A fitted model's guesses for materials that may not exist (not first-principles results)

According to ML-r²SCAN, YInAl2 (space group P4/mmm) has an imaginary part of the interband dielectric function at 0.75 eV of 11.